However they are worded, all statements below give machine-learned estimates of the named method's results, not calculations or measurements. Some random noise has been added.

This section concerns one H atom in place of a host Mo atom and P on the Mo sublattice in adjacent positions in the MoTe2 monolayer lattice, whose defect binding energy (pair and separate parts all uncharged, positive means bound) in ML-estimated HSE06 is 1.15 eV.
For substitutional Al on the Mo site next to a single Mo adatom in MoSe2 monolayer, we find the ML-estimated HSE06 pair dissociation energy (energy needed to split the neutral pair into isolated neutral defects) to be 2.8 eV.
We report the ML-estimated HSE06 binding energy (positive if they attract) (between neutral defects) for Be on Zn's site next to interstitial Ni in wurtzite ZnO (P63mc) as 1.1 eV.
For Br on O's site next to interstitial Cu in HfO2 (Pca21), ML-estimated HSE06 gives the pairing energy (neutral defects, positive if bound) as -0.2 eV.
For an interstitial aluminum atom paired with a sulfur-on-oxygen substitution (Alᵢ–S_O) in bixbyite diindium trioxide, we find the ML-estimated HSE06 pair binding energy (neutral pair from neutral constituents, energy cost of separating the pair) to be 0.0 eV.
